SrPrMgNbO6 (P-1)
functional: ML-HSE06
remark: 4f levels left out
estimated band gap: 5.2 eV

K2Cd2TePb4O12 (C2/m)
functional: ML-DD-RSH-CAM with spin-orbit coupling
estimated band gap: 3.6 eV

C16H14CdO7 (C2/m, #12)
functional: ML-HSE06
estimated band gap: 3.8 eV

Bi1 Ga5 P4 (P1, #1)
functional: ML-HSE06
estimated band gap: 1.2 eV